Machine-learning estimates, not calculations

## 4H-SiC in P63mc, substitutional Au on the C sublattice next to substitutional Pt on the Si sublattice
surrogate HSE06 results
remark: shallow levels aren't counted
ε(0/-1) − E_V: 1.33 eV

## monoclinic HfO2, B on the Hf sublattice and the In_Hf substitutional defect on neighbouring sites
ML-estimated HSE06 results
binding energy in the neutral charge state: 1.3 eV

## m-ZrO2, Cu_i defect and Fe substituting for Zr on neighbouring sites
estimated HSE06 results
pair binding energy (Fe_Zr(+1) + Cu_i(+3) → Fe_Zr–Cu_i(+4)): -0.22 eV

## θ-Al2O3, Ge at an Al site paired with a H interstitial
surrogate HSE06 results
remark: shallow levels aren't counted
ε(+2/0) − E_V: 3.43 eV

## alpha-quartz SiO2, Fe atom occupying a Si site next to interstitial K
ML-HSE06 results
energy lowering upon pairing, Fe_Si(-1) + K_i(-1) → Fe_Si–K_i(-2): 0.04 eV

## wurtzite GaN, substitutional Cl on the N site in the first coordination shell of one Te atom in place of a host N atom
ML-estimated HSE06 results
binding energy of the complex formed via Cl_N(0) + Te_N(+1) → Cl_N–Te_N(+1): 0.17 eV

## monoclinic Ga2O3, complex of C at a Ga site and Ta on the Ga site
ML-estimated HSE06 results
complex binding energy for total charge +3: 0.09 eV

## silicon, Mg on Si's site next to Zn on Si's site
estimated HSE06 results
remark: shallow levels aren't counted
(+1/0) level measured from the valence band maximum: 0 eV